Correction: the ML-estimated lattice thermal conductivity of K₇MgSb₂As is 2.44 W/(m K).